Surrogate-model predictions for materials that may not exist

Calculations on Cd4K2Cs3Fr3H16 (space group R-3m) with ML-HSE06 yield an estimated E_gap of 3.78 eV.
Calculations on Mo4AgLi3O12 (space group I4/mmm) with ML-HSE06 yield an estimated E_gap of 0.08 eV.
Calculations on Co4Y6Si3Sb2Te5 (space group P31m) with ML-HSE06 yield an estimated E_gap of 0.00 eV.
Calculations on InAc2KTe5 (space group I4/mcm) with ML-HSE06 yield an estimated E_gap of 1.14 eV.
With ML-HSE06, we obtain for Lu2Ca2LiNaSi2O8F4 (space group P2_1) an estimated E_gap of 6.56 eV.
With ML-HSE06, we obtain for Fe2Ca2AsClO2 (space group P1) an estimated E_gap of 1.69 eV.
With ML-HSE06, we obtain for CaTm2O4 (space group Cmcm) (remark: 4f levels left out) an estimated E_gap of 4.78 eV.
Calculations on AuCu2PSe4 (space group I-42m) with ML-HSE06 yield an estimated E_gap of 0.68 eV.